# Neural-network predictions for possibly hypothetical materials (not calculations)

When FePtGa2 [#63] is calculated with ML-r2SCAN, the lightness in the CIE L*a*b* color space is 77.8.